Values estimated by a neural network for known or invented materials (not calculations)

According to ML-r2SCAN+rVV10 with HSE06 band edges, interstitial H in PrOBr in P4/nmm (in the growth that favours it most) (remark: further charges may be stable) has a formation energy with Fermi level in mid gap of 1.55 eV.
At the ML-HSE06 level, a missing fluorine atom in CaMgF4 in Cmc21 (remark: further charges may be stable) shows a transition level above valence band (0/-1) of 8.16 eV.
According to ML-r2SCAN+rVV10, the (1 7 0) surface plane of BaMgZnS3 in Cmcm (from the bulk band edges) has an ionization energy of 5.13 eV.
At the ML-r2SCAN level, Ba4Sc3InAg4F24 in P1 (remark: without LO-TO splitting) shows a highest zone-center phonon frequency of 538 cm-1.
At the ML-PBEsol level, HoMoAl in Imma (remark: 4f levels left out) shows an estimated band gap of 0.00 eV.
According to ML-r2SCAN+rVV10, bilayer Ni2SbSe2 (remark: this method failed a lab check) has a work of separation of 0.492 J/m².
According to ML-r2SCAN+rVV10, Rb3Na2Bi5Se5O5 in R3m has a hole mass of 1.13 m_e.
At the ML-HSE06+SOC level, the interface of Al0.75Ga0.25As with AlAs0.3125P0.6875, pseudomorphic on GaAs(001) (remark: this method failed a lab check) shows an electron barrier from the first layer into the second of -0.45 eV.
At the ML-r2SCAN with HSE06's shift level, melt-quenched amorphous AlSiBaOxNy (Al:Si:Ba = 51:29:20, O:N = 62:38) (remark: a learned potential made the glass; this method failed a lab check) shows an estimated Tauc gap of 4.47 eV.
According to ML-r2SCAN+rVV10 on a learned potential's paths, S migration by the interstitial mechanism in HfSe2S in P21/m (path: the easiest) has a migration barrier of 0.61 eV.
According to ML-r2SCAN, CuGaS2 in I-42d has a mean linear thermal expansion at 300 K of 9.3 ppm/K.
At the ML-r2SCAN+rVV10 level, amorphous Si58N26H10O6 at 2.417 g/cm³ (remark: a learned potential made the glass) shows a formation energy of -0.60 eV/atom.